A fitted model's guesses for materials that may not exist (not simulated directly):

Q: What does ML-DFT-r2SCAN give for Al$_{2}$O$_{5}$Si (space group #36)?
A: The electronic permittivity is 2.45.

Task: estimate the ML-HSEsol result for Ba$_{2}$ClSb (space group #166).
Answer: electronic permittivity 5.82

Task: estimate the ML-DFT-HSE06 result for GeO$_{8}$Te$_{2}$ (space group #12).
Answer: electronic permittivity 3.62

Task: estimate the ML-DFT-HSE06 result for Li$_{5}$NO$_{4}$W (space group #15).
Answer: electronic permittivity 3.57

Q: What does ML-DFT-r2SCAN give for K$_{2}$NiSb$_{2}$ (space group #63)?
A: The electronic permittivity by r2SCAN is 9.8.

Q: What does ML-DFT-HSE06 give for H6C8Br3N4 (space group Cc)?
A: The electronic permittivity is 3.10.

Task: estimate the ML-DFT-r2SCAN result for BiIMg$_{3}$O$_{12}$Zn$_{3}$ (space group #1).
Answer: electronic permittivity by r2SCAN 4.33

Task: estimate the ML-DFT-r2SCAN result for Br$_{3}$GaGeIIn (space group #4).
Answer: electronic permittivity by r2SCAN 5.81

Task: estimate the ML-DFT-r2SCAN result for AlBaLuO$_{4}$ (space group #19).
Answer: electronic permittivity 3.67

Task: estimate the ML-DFT-r2SCAN result for Hg$_{2}$Mg$_{5}$O$_{12}$Sr$_{5}$ (space group #141).
Answer: electronic permittivity 4.06

Q: What does ML-DFT-r2SCAN give for AlLiNaO$_{4}$Rh (space group #166)?
A: The electronic permittivity by r2SCAN is 4.30.

Q: What does ML-DFT-r2SCAN give for As7SbO20 (space group P4/n)?
A: The electronic permittivity is 3.60.